Source of all values: a machine-learned model estimating the named method's output, not calculations or measurements. Some random noise has been added.

Turning to Ni at a substitutional site complexed with Sb at a substitutional site (NiGe–SbGe) in α-germanium, the estimated DFT-HSE06 binding energy of the complex (energy released on pairing) for neutral defects amounts to 1.5 eV.
This section concerns a single fluorine interstitial at the interface of Ba on Si(001) (remark: an idealized interface), whose bulk-to-interface transfer energy (dopant energy at the best interface site minus that in the semiconductor) in estimated DFT-r2SCAN is -4.22 eV.
Our estimated DFT-HSE06 estimate of the binding energy (positive if they attract) (between neutral defects) for Si on Ga's site next to interstitial Mn in zinc-blende GaAs (F-43m) is about 0.5 eV.
The estimated DFT-r2SCAN functional places the relaxed separation work (lower of the values for leaving the impurity on the film or on the substrate) for the Cu3Au(111)/Al-terminated Ti2AlN(0001) interface with a sheet density of 2.0e14 boron atoms per cm² (remark: not checked against measurements) at about 2.51 J/m².
When B-terminated HfB2(0001) covered first with hydrogen at a coverage of 0.57 ML and then with Sc(0001) (remark: not checked against measurements) is treated with estimated DFT-r2SCAN, the relaxed adhesion energy (work per area to split the interface, minimized over which surface keeps the impurity) is 6.1 J/m².
Note that the estimated DFT-HSE06 binding energy (positive if they attract) (between neutral defects) for a pair made of a missing O atom and a Hf atom occupying a Ga lattice site (V_O–Hf_Ga) in monoclinic Ga2O3 is about -0.89 eV.
